At the ML-r2SCAN level, Au2 B1 La1 Ru2 [#123] shows a 33 component of the elastic stiffness tensor in Voigt notation of 255 GPa.
According to ML-r²SCAN+rVV10, Cu2 Na1 Ta1 Te4 [#111] has a m*_DOS (electrons) of 2.0 m_0.
At the ML-r2SCAN level, SrSbAsO6 [P312] shows a predicted band gap including spin-orbit coupling of 3.9 eV.
At the ML-r²SCAN+U level, Cu1 Mn2 O8 Sb2 [#2] shows a spontaneous magnetization of 0.00 T.